Estimated by a model fitted to DFT

surrogate hybrid DFT (HSE06) predicts that N on O's site next to Sn on Hf's site in HfO2 (Pca21) has a binding energy (N_O (q = +2) + Sn_Hf (q = 0) ⇌ (N_O–Sn_Hf) (q = +2), energy cost of separating the pair) of 0.46 eV.